# Values estimated by a neural network for known or invented materials

When the (102) facet of nickel aluminum carbide (NiAl₂C₂) (I-42d, #122) is calculated with ML-DFT-PBEsol, the surface energy is 1.7 J/m².

When BaAlZnCu2Sn (P3m1) is calculated with ML-DFT-r2SCAN, the energy of formation is -0.2 eV per atom.

When MgCdFeB2O6 (Pccm) is calculated with ML-r2SCAN+U, the mean electron mass is 0.5 electron masses.

When the AlGaAs (12.5% Al)/Al₀.₃₇₅Ga₀.₆₂₅As₀.₉₃₇₅Sb₀.₀₆₂₅ heterojunction, (001) orientation, at the in-plane lattice constant of AlAs₀.₈₁₂₅P₀.₁₈₇₅ is calculated with ML-HSE06+SOC (remark: this method failed a lab check), the hole barrier from the first layer into the second is 0.0 eV.